Surrogate-model predictions

Task: estimate the surrogate r2SCAN+rVV10 result for MnPd(101) (P4/mmm) deposited on PbI2(0001) (P63mc) [4H polytype] (remark: this method failed a lab check: work of separation).
Answer: work of separation 0.66 J/m²

Task: estimate the surrogate r2SCAN+rVV10 result for Fm-3m Al(111) on P-3m1 Er2O2Se(0001) (remark: this method failed a lab check: work of separation).
Answer: work of separation 1.19 J/m²

Q: What does surrogate r2SCAN+rVV10 give for NdPt2(110) (Fd-3m) deposited on CaNb2O6(010) (Pbcn) (remark: this method failed a lab check: work of separation)?
A: The work of separation is 1.61 J/m².

Task: estimate the surrogate r2SCAN+rVV10 result for TaO2(100) (P42/mnm) deposited on VH2(111) (Fm-3m).
Answer: work of separation 1.77 J/m²

Q: What does surrogate r2SCAN+rVV10 give for Ge(111) (Fd-3m) deposited on Ca4As2O(101) (I4/mmm)?
A: The work of separation is 1.26 J/m².

Task: estimate the surrogate r2SCAN+rVV10 result for P63/mmc InSe(0001) on I-42m Ag2BaGeS4(100).
Answer: work of separation 0.24 J/m²

Task: estimate the surrogate r2SCAN+rVV10 result for P4/nmm ZrSiS(001) on Fm-3m Pb(111).
Answer: work of separation 0.59 J/m²

Q: What does surrogate r2SCAN+rVV10 give for Mo3Si(100) (Pm-3n) deposited on HfMo2(100) (Fd-3m)?
A: The work of separation is 5.41 J/m².

Task: estimate the surrogate r2SCAN+rVV10 result for AgMg(110) on SiC(11−20) (4H structure) (remark: this method failed its lab check).
Answer: work of separation 2.02 J/m²

Task: estimate the surrogate r2SCAN+rVV10 result for NbN(10-10) (P-6m2) deposited on C(111) (Fd-3m) (remark: this method failed a lab check: work of separation).
Answer: work of separation 3.63 J/m²

Q: What does surrogate r2SCAN+rVV10 give for YGa2(11-20) (P6/mmm) deposited on Nb3B4(101) (Immm)?
A: The work of separation is 3.51 J/m².

Task: estimate the surrogate r2SCAN+rVV10 result for Sn(110) (I41/amd) deposited on KLuS2(10-14) (R-3m) (remark: this method failed a lab check: work of separation).
Answer: work of separation 0.4 J/m²

Q: What does surrogate r2SCAN+rVV10 give for ScNbO4(010) (P2/c) deposited on SiO2(001) (P41212)?
A: The work of separation is 2.81 J/m².

Q: What does surrogate r2SCAN+rVV10 give for Fm-3m TiC(100) on Pm-3m Sc3InN(110)?
A: The work of separation is 1.96 J/m².

Task: estimate the surrogate r2SCAN+rVV10 result for Te4O9(0001) (R-3) deposited on KLaTe2(0001) (R-3m).
Answer: work of separation 0.52 J/m²

Task: estimate the surrogate r2SCAN+rVV10 result for V(110) (Im-3m) deposited on Ga2Te5(121) (I4/m) (remark: this method failed a lab check: work of separation).
Answer: work of separation 3.18 J/m²

Q: What does surrogate r2SCAN+rVV10 give for AgScO2(0001) (R-3m) deposited on RbSmS2(0001) (R-3m)?
A: The work of separation is 1.13 J/m².

Q: What does surrogate r2SCAN+rVV10 give for Pt(111) (Fm-3m) deposited on AuZn(100) (Pm-3m)?
A: The work of separation is 3.77 J/m².

Q: What does surrogate r2SCAN+rVV10 give for ScB2(11-20) (P6/mmm) deposited on PrOCl(001) (P4/nmm) (remark: this method failed a lab check: work of separation)?
A: The work of separation is 0.54 J/m².

Task: estimate the surrogate r2SCAN+rVV10 result for Sn(100) (I41/amd) deposited on AlInAs2(100) (P-4m2) [zincblende (110)] (remark: this method failed a lab check: work of separation).
Answer: work of separation 0.83 J/m²

Q: What does surrogate r2SCAN+rVV10 give for Cd(0001) on Si-ended Ti3SiC2(0001) (312 MAX structure) (remark: this method has passed no lab check, and failed one on pairs that react)?
A: The work of separation is 1.45 J/m².

Q: What does surrogate r2SCAN+rVV10 give for PrMg2(100) (Fd-3m) deposited on TiAl(001) (P4/mmm)?
A: The work of separation is 2.78 J/m².

Q: What does surrogate r2SCAN+rVV10 give for NiAl(110) on TaN-ended TaN(10−11) (tungsten carbide structure) (remark: this method has passed no lab check, and failed one on pairs that react)?
A: The work of separation is 2.89 J/m².

Q: What does surrogate r2SCAN+rVV10 give for Ir2P(100) (Fm-3m) deposited on RhTe(10-11) (P63/mmc)?
A: The work of separation is 3.24 J/m².

Q: What does surrogate r2SCAN+rVV10 give for P63/mmc Zr(10-11) on P213 RhSi(111)?
A: The work of separation is 4.62 J/m².

Task: estimate the surrogate r2SCAN+rVV10 result for Ag3PS4(100) (Pmn21) deposited on CaBr2(100) (Pnnm).
Answer: work of separation 0.46 J/m²

Task: estimate the surrogate r2SCAN+rVV10 result for Pnma PtSi(100) on P63mc AlN(0001)A (remark: this method failed a lab check: work of separation).
Answer: work of separation 4.03 J/m²

Task: estimate the surrogate r2SCAN+rVV10 result for VB2(10-11) (P6/mmm) deposited on Pd(100) (Fm-3m).
Answer: work of separation 4.06 J/m²

Q: What does surrogate r2SCAN+rVV10 give for Si(100) (Fd-3m) deposited on SnSe(010) (Cmcm)?
A: The work of separation is 1.03 J/m².

Task: estimate the surrogate r2SCAN+rVV10 result for TaIr3(100) (Pm-3m) deposited on Ca3Ti2O7(100) (Cmc21) (remark: this method failed a lab check: work of separation).
Answer: work of separation 2.92 J/m²

Task: estimate the surrogate r2SCAN+rVV10 result for Co2Si(100) (Pnma) deposited on Gd3GaO6(110) (Cmc21) (remark: this method failed a lab check: work of separation).
Answer: work of separation 1.68 J/m²

Task: estimate the surrogate r2SCAN+rVV10 result for Fm-3m TaC(100) on I4/mmm SnF4(001) (remark: this method failed a lab check: work of separation).
Answer: work of separation 1.34 J/m²